Estimated by a model fitted to DFT

| Formula | Symmetry | Case | Method | Remark | Result |
|---|---|---|---|---|---|
| monoclinic HfO2 | - | Na_Hf-W_Hf pair | surrogate HSE06 | - | binding energy (Fermi level at mid-gap) 1.73 eV |
| monoclinic ZrO2 | P21/c | nearest-neighbour configuration of an interstitial Co atom and Al occupying one Zr site | surrogate HSE06 | shallow levels aren't counted | +2/+1 charge-state transition energy above the VBM 1.56 eV |
| α-Al2O3 | - | nearest-neighbour configuration of the Ta-on-Al substitution and interstitial O | ML-predicted HSE06 | - | binding energy (attraction positive) for Ta_Al(+2) + O_i(0) → Ta_Al–O_i(+2) 0.36 eV |
| 4H-SiC | - | complex of Mg occupying one Si site and substitutional Si on the C site at nearest-neighbour separation | estimated HSE06 | shallow levels aren't counted | ε(+2/0) above the valence band maximum 0.92 eV |
| silicon | - | Pd substituting for Si next to Pt substituting for Si | ML-estimated HSE06 | shallow levels aren't counted | transition level above valence band (+1/0) 0.27 eV |
| InGaZnO4 | P2/m | complex of a Te atom occupying an O site and the In vacancy, an ordered alloy | estimated HSE06 | shallow levels aren't counted | CBM-referenced depth of ε(+4/+3) 2.59 eV |